Properties predicted by machine learning for possibly hypothetical materials (not calculations):

According to ML-r2SCAN+U shifted to the HSE06 gap, Cs2NaMoCl6 in Fm-3m has an Abbe number Vd of 30.